Compound	Symmetry	Case	Functional	Remark	Transition level above valence band (+1/0) [eV]
potassium antimonide	Fm-3m	Mg_{K}	ML-DD-RSH-CAM	further charges may be stable	1.85
magnesium selenide	P6_3mc	P_{Se}	ML-DFT-HSE06	further charges may be stable	0.87